Task: estimate the ML-r2SCAN+rVV10 result for melt-quenched amorphous silicon yttrium boron oxynitride (Y/(Si+Y+B) = 0.09, B/(Si+Y+B) = 0.03, N/(N+O) = 0.43) (remark: a learned potential made the glass).
Answer: Young's modulus of elasticity 135 GPa

Task: estimate the ML-DFT-r2SCAN result for a-Co₀.₆₅Ti₀.₂K₀.₁₅ (remark: a learned potential made the glass; the modulus is about 15% above a fully relaxed glass's).
Answer: Young's modulus of elasticity 61 GPa

Q: What does ML-DFT-r2SCAN give for a-Co₀.₆₈Si₀.₂₁Sr₀.₁₁ (remark: a learned potential made the glass; the modulus is about 15% above a fully relaxed glass's)?
A: The Young's modulus of elasticity is 104 GPa.

Q: What does ML-r2SCAN+rVV10 give for amorphous N34Al34Ta32 oxide (remark: a learned potential made the glass)?
A: The Young's modulus of elasticity is 81 GPa.

Q: What does ML-DFT-r2SCAN give for amorphous Co66B18Si16 (remark: a learned potential made the glass; the modulus is about 15% above a fully relaxed glass's)?
A: The Young's modulus of elasticity is 190 GPa.

Task: estimate the ML-DFT-r2SCAN result for melt-quenched amorphous Co₀.₄₉P₀.₂₇B₀.₂₄ (remark: a learned potential made the glass; the modulus is about 15% above a fully relaxed glass's).
Answer: Young's modulus of elasticity 182 GPa

Q: What does ML-r2SCAN+rVV10 give for amorphous Ga23Sb21Se56 (remark: a learned potential made the glass)?
A: The Young's modulus of elasticity is 27.8 GPa.

Task: estimate the ML-r2SCAN+rVV10 result for melt-quenched amorphous Si₀.₃₅Te₀.₂₆Se₀.₂₁Ge₀.₁₈ (remark: a learned potential made the glass).
Answer: Young's modulus of elasticity 32.2 GPa

Task: estimate the ML-r2SCAN+rVV10 result for amorphous Ga49Sn32Al19 oxide (remark: a learned potential made the glass).
Answer: Young's modulus of elasticity 133 GPa

Task: estimate the ML-r2SCAN+rVV10 result for a-Ca₀.₆₂Ge₀.₂₁As₀.₁₃In₀.₀₄ (remark: a learned potential made the glass).
Answer: Young's modulus of elasticity 36.0 GPa

Q: What does ML-r2SCAN+rVV10 give for melt-quenched amorphous Se₀.₆₆As₀.₁₉Sn₀.₁₅ (remark: a learned potential made the glass)?
A: The Young's modulus of elasticity is 16.9 GPa.

Q: What does ML-r2SCAN+rVV10 give for melt-quenched amorphous Zn₀.₆₅Ge₀.₂₆Si₀.₀₉O₁.₃₅ (remark: a learned potential made the glass)?
A: The Young's modulus of elasticity is 82 GPa.

Q: What does ML-r2SCAN+rVV10 give for melt-quenched amorphous Ba₀.₅₈Se₀.₄Ge₀.₀₂ (remark: a learned potential made the glass)?
A: The Young's modulus of elasticity is 27.0 GPa.

Task: estimate the ML-r2SCAN+rVV10 result for melt-quenched amorphous Te₀.₄₄Ge₀.₃₆Sb₀.₂ (remark: a learned potential made the glass).
Answer: Young's modulus of elasticity 28.8 GPa

Q: What does ML-r2SCAN+rVV10 give for melt-quenched amorphous Sn₀.₅₄Ga₀.₂₄Zn₀.₂₂O₁.₆₆ (remark: a learned potential made the glass)?
A: The Young's modulus of elasticity is 123 GPa.

Q: What does ML-r2SCAN+rVV10 give for amorphous Si42In34Al24 oxynitride with 13% N (remark: a learned potential made the glass)?
A: The Young's modulus of elasticity is 107 GPa.

Task: estimate the ML-r2SCAN+rVV10 result for melt-quenched amorphous Al₀.₆₉Pb₀.₂₅Si₀.₀₆O₁.₄ (remark: a learned potential made the glass).
Answer: Young's modulus of elasticity 81 GPa

Q: What does ML-r2SCAN+rVV10 give for melt-quenched amorphous Au₀.₅₈Sb₀.₄₂ (remark: a learned potential made the glass)?
A: The Young's modulus of elasticity is 47.6 GPa.

Task: estimate the ML-DFT-r2SCAN result for a-Os₀.₅₅B₀.₂₁Ni₀.₁₈Zr₀.₀₆ (remark: a learned potential made the glass; the modulus is about 15% above a fully relaxed glass's).
Answer: Young's modulus of elasticity 206 GPa

Task: estimate the ML-r2SCAN+rVV10 result for melt-quenched amorphous W₀.₃₆Se₀.₃₆Ge₀.₁₇Si₀.₁₁ (remark: a learned potential made the glass).
Answer: Young's modulus of elasticity 72 GPa

Task: estimate the ML-r2SCAN+rVV10 result for melt-quenched amorphous W₀.₆₃H₀.₃₇ (density 2.263 g/cm³) (remark: a learned potential made the glass).
Answer: Young's modulus of elasticity 248 GPa

Task: estimate the ML-r2SCAN+rVV10 result for melt-quenched amorphous Ti₀.₅₈W₀.₂₃Zr₀.₁₉O₂.₂₃ (remark: a learned potential made the glass).
Answer: Young's modulus of elasticity 93 GPa

Task: estimate the ML-r2SCAN+rVV10 result for melt-quenched amorphous In₀.₅₂Si₀.₃₂W₀.₁₆O₁.₉ (remark: a learned potential made the glass).
Answer: Young's modulus of elasticity 77 GPa

Task: estimate the ML-r2SCAN+rVV10 result for melt-quenched amorphous aluminum strontium magnesium oxynitride (Sr/(Al+Sr+Mg) = 0.34, Mg/(Al+Sr+Mg) = 0.07, N/(N+O) = 0.07) (remark: a learned potential made the glass).
Answer: Young's modulus of elasticity 93 GPa